In place of calculations or measurements, all entries below give a machine-learned model's estimate of what the named method would yield. Some random noise has been added.

Next is the dopant-decorated vacancy Ga3V in diamond-cubic Ge (Fd-3m) with an interstitial carbon atom attached (remark: all defects neutral), where ML-HSE06 puts the binding energy of the added interstitial at 5.38 eV.
The short answer is that the ML-r2SCAN segregation energy (negative when the best interface site is more stable than a site inside the semiconductor) for a single scandium interstitial sitting between the Pt₂Ge (Fe2P type) film and the Si(111) surface (remark: an idealized interface) is -3.22 eV.
For substitutional Fe next to interstitial Ta in diamond-cubic Ge (Fd-3m), the ML-HSE06 complex binding energy (positive means attraction) for neutral defects is about 2.8 eV.
Property: segregation energy (best interface site versus semiconductor bulk, negative values favour pile-up); system: substitutional magnesium on the Si site at the boundary between Si(001) and a film of ScNiSi (remark: an idealized interface); ML-r2SCAN value: -2.70 eV.
For a system consisting of the Sb_Si substitutional defect located at the Si(001)/VIr boundary (remark: an idealized interface), the ML-r2SCAN segregation energy (best interface site versus semiconductor bulk, negative values favour pile-up) is -0.8 eV.
This section concerns Ir(111) bonded to Ta₂O₅(111) (B-type pentoxide type) with 2.0 atoms of sulfur per square nanometre in between (remark: not checked against measurements), whose relaxed film-substrate work of separation in ML-r2SCAN is 0.2 J m⁻².
What does ML-r2SCAN give for the dopant segregation energy (best interface site relative to the semiconductor interior, negative if the interface is preferred) of tellurium at a site normally held by Si placed at the NiGe-on-Si(111) interface (remark: an idealized interface)? -1.5 eV.
For a system consisting of a pair made of a Ba-for-Hf substitution and a S-for-O substitution in o-hafnium oxide (Pca2$_{1}$), the ML-HSE06 pair binding energy (neutral pair from neutral constituents, energy cost of separating the pair) is about 0.6 eV.
Based on ML-HSE06, the trapping energy (energy released when the neutral cluster binds one more neutral interstitial) for a dopant-vacancy complex of composition InV in diamond-cubic Ge (Fd$\bar{3}$m) with titanium at an interstitial site attached is estimated at 2.45 eV.
The entry for the cobalt-fluorine pair (Co_Si–F_Si) in zinc-blende GeSi (ordered alloy) records the ML-HSE06 binding energy of the complex (positive = bound) for neutral pair from neutral constituents as 1.2 eV.
The ML-r2SCAN functional places the segregation energy per atom (most stable interface position minus a position inside the semiconductor) for tellurium substituting for Si placed at the ZrIr₃-on-Si(111) interface (remark: an idealized interface) at -1.8 eV.
We report the ML-r2SCAN work of separation for the Zn(0001)/Ti-terminated Ti₅Si₃(101̄1) (Mn5Si3 type) boundary decorated with oxygen at a coverage of 0.57 ML (remark: not checked against measurements) as about 0.3 J m⁻².
Within ML-HSE06, the binding energy (positive if they attract) (between neutral defects) for the Ta_Sc-H_i complex in cubic Sc2O3 (Ia-3, No. 206) comes to about 1.5 eV.
Turning to the Zr_i–W_i pair in cubic diindium trioxide, the ML-HSE06 E_bind (neutral defects, isolated defects minus complex) amounts to -0.2 eV.
The ML-r2SCAN relaxed work of separation (impurity left on the energetically preferred surface) for the Cu(111)/In₂O₃(0001) (corundum structure) stack with fluorine at an areal density of 12.7 nm^-2 between the layers (remark: not checked against measurements) is 0.64 J m⁻².
